Within ML-r²SCAN, ZnN4H8Br2 in P21 is found to have a r²SCAN bandgap excluding SOC of 4.6 eV.
S14AuCl16 in P-1 was studied in ML-r²SCAN, where its r²SCAN bandgap excluding SOC equals 0.8 eV.
Within ML-r²SCAN, Sc2(HfN2)3 in C2/m is found to have a r²SCAN bandgap excluding SOC of 0.7 eV.
monoclinic C2H8ClO2P in P21/c, monoclinic was studied in ML-r²SCAN, where its r²SCAN bandgap excluding SOC equals 6.2 eV.
Within ML-r²SCAN, tetragonal H1 Li1 P1 Y1 in P4/nmm, tetragonal is found to have a r²SCAN bandgap excluding SOC of 0.5 eV.
Within ML-r²SCAN, orthorhombic Nb1 O5 P1 in Pna21, orthorhombic is found to have a r²SCAN bandgap excluding SOC of 3.2 eV.
rhombohedral Cs2 H6 O6 Pt1 in R-3, rhombohedral was studied in ML-r²SCAN, where its r²SCAN bandgap excluding SOC equals 3.0 eV.
Within ML-r²SCAN, monoclinic Ga1 Se3 Si1 in C2/m, monoclinic is found to have a r²SCAN bandgap excluding SOC of 1.5 eV.
rhombohedral Hf1 Lu2 O4 Se1 in R-3m, rhombohedral was studied in ML-r²SCAN, where its r²SCAN bandgap excluding SOC equals 2.6 eV.
cubic Cs2 I6 Li1 Lu1 in Fm-3m, cubic was studied in ML-r²SCAN, where its r²SCAN bandgap excluding SOC equals 3.7 eV.
Within ML-r²SCAN, triclinic As12 Ga11 In5 P4 in P-1, triclinic is found to have a r²SCAN bandgap excluding SOC of 0.7 eV.
Within ML-r²SCAN, orthorhombic H1 Mg2 Nb1 O5 in Pnma, orthorhombic is found to have a r²SCAN bandgap excluding SOC of 4.5 eV.
CsAlGe3O8 in P-1 was studied in ML-r²SCAN, where its r²SCAN bandgap excluding SOC equals 4.3 eV.
Within ML-r²SCAN, Cd4PbO6 in R-3c is found to have a r²SCAN bandgap excluding SOC of 0.4 eV.
Within ML-r²SCAN, monoclinic Ba1 Sb2 Te4 in C2/m, monoclinic is found to have a r²SCAN bandgap excluding SOC of 0.7 eV.
Within ML-r²SCAN, tetragonal Cd1 Li2 Si1 Te4 in I-4, tetragonal is found to have a r²SCAN bandgap excluding SOC of 2.0 eV.